| Compound | Symmetry | Case | Functional | Remark | Result |
|---|---|---|---|---|---|
| Rh(001) on ZnTiO3(0001) (ilmenite structure) | - | - | ML-r2SCAN+rVV10 | this method failed a lab check | ideal work of separation 1.43 J/m2 |
| hexagonal WC(101̄0)/orthorhombic GeAsSe(001) Schottky contact | - | - | ML-r2SCAN+rVV10 with HSE06 band edges | this method failed a lab check | electron barrier height 1.34 eV |
| Y9TeAs3Se8 | Pnma | Bi on Te's site | ML-r2SCAN with HSE06 band edges | further charges may be stable | ε(0/1−) − Ev 0.43 eV |
| MoFeCsO₅ | Pnna | - | ML-r²SCAN | - | modulus of rigidity 13.8 GPa |